Estimated by a model fitted to DFT

crystal; functional; remark; ideal work of separation (W_sep) [J m⁻²]
Pm-3m TbMg(110) on C2/c LuNbO4(010); estimated r2SCAN+rVV10; this method failed a lab check: work of separation; 1.4
AuZn(100) (Pm-3m)/CsBr(110) (Pm-3m) interface; estimated r2SCAN+rVV10; this method failed a lab check: work of separation; 0.4
BaPd(010) (Cmcm)/DyH2(111) (Fm-3m) interface; estimated r2SCAN+rVV10; -; 0.8
I4/m Hf5Te4(110) on P4/mmm PdHg(101); estimated r2SCAN+rVV10; -; 1.4